Surrogate-model predictions

With surrogate HSE, we obtain for a nearest-neighbor Cl_S–Sn_Zn pair in cubic zinc sulphide (remark: shallow levels aren't counted) a (+/3+) charge transition level above the VBM of 1.14 eV. With estimated HSE, we obtain for a nearest-neighbor P_Sn–Vac_Sn pair in alpha-tin monoxide (No. 129) a pair binding energy (isolated defects minus complex) for (P_Sn-Vac_Sn)^- from P_Sn^+ + Vac_Sn^2- of 0.79 eV. Calculations on Ge on Al's site next to Ni on Al's site in wurtzite AlN (P63mc) with surrogate HSE yield a pair binding energy (isolated defects minus complex) for (Ge_Al-Ni_Al)^0 from Ge_Al^+ + Ni_Al^- of 0.52 eV. Calculations on a nearest-neighbor La_Ga–Cl_i pair in β-gallium(III) oxide with ML-predicted HSE (remark: shallow levels aren't counted) yield a (0/+) charge transition level above the VBM of 2.72 eV. With ML-HSE, we obtain for a nearest-neighbor Br_N–Zr_Si pair in β-silicon nitride a pair binding energy (isolated defects minus complex) for neutral defects of 1.06 eV. With estimated r²SCAN, we obtain for Si hopping between interstitial positions in rhombohedral LAO (q = +4) a migration barrier of 2.22 eV. With ML-estimated HSE, we obtain for a nearest-neighbor Ca_Si–K_i pair in quartz (silica) (No. 154) (remark: shallow levels aren't counted) a (-/0) charge transition level above the VBM of 2.28 eV. With ML-predicted HSE, we obtain for Cu migration by the interstitial mechanism in WSe2 (P63/mmc) (bulk 2H, charge +2) a migration barrier of 0.64 eV.